Values estimated by a neural network for materials that may not exist

Calculations on CCoGa2Ta3 (Fd-3m) with ML-r²SCAN yield a states at Fermi level with spin-orbit coupling of 0.36 per eV per atom. With ML-r2SCAN+rVV10, we obtain for the W (110)–B-terminated VB2 (0001) interface a spacing of 1.8 Å.